Q: What does an ML model of the study of a defect (r2SCAN+rVV10, against HSE06's band edges) give for a substitutional lanthanum impurity at the calcium site (La$_{Ca}$) in CaMn$_2$As$_2$ in P$\bar{3}$m1, #164 (remark: further charges may be stable)?
A: The mid-gap defect formation energy in the most favourable chemical-potential limit is 0.23 eV.

Task: estimate the ML-r2SCAN+U result for the (110) surface of ZnGeO3 in C2/c (from the bulk band edges).
Answer: IP 7.94 eV

Q: What does ML-r2SCAN+rVV10 give for C13H8Br2ClNO in P-1?
A: The effective hole mass is 6.7 m_e.

Task: estimate the ML-r2SCAN+rVV10 result for a trigonal InSiTe$_3$(0001)/cubic rubidium iodide (100) junction (remark: this method failed a lab check).
Answer: W$_{sep}$ 0.18 J/m²

Q: What does ML-HSE06 + SOC give for the MgS$_{0.375}$Se$_{0.3125}$Te$_{0.3125}$/MgSeTe (Te content 6.25%) interface, strained to InP (001) (remark: this method failed a lab check)?
A: The conduction band offset E$_c$(MgSe$_{0.9375}$Te$_{0.0625}$) − E$_c$(MgS$_{0.375}$Se$_{0.3125}$Te$_{0.3125}$) is -0.12 eV.

Task: estimate the ML-r2SCAN+rVV10 with HSE06 band edges result for rhodium(111)/Sr-terminated strontium stannate (010).
Answer: Φ$_{Bn}$ 0.72 eV

Q: What does ML-r2SCAN+rVV10 with HSE06 band edges give for chalcopyrite silver gallium telluride (110) on a hexagonal zinc sulfide (10$\bar{1}$0) [4H polytype] substrate?
A: The valence band offset E$_v$(AgGaTe$_2$) − E$_v$(ZnS) is 1.32 eV.

Task: estimate the ML-PBEsol result for a (001)-oriented TaBe surface in Cmcm, #63.
Answer: work function 4.22 eV